Estimated by a model fitted to DFT

Formula	Case	Method	Remark	Transition level above valence band (0/-1) [eV]
baddeleyite-type HfO2	lutetium atom occupying a hafnium site paired with a Sn_Hf substitution	ML-estimated HSE06	shallow levels aren't counted	0.58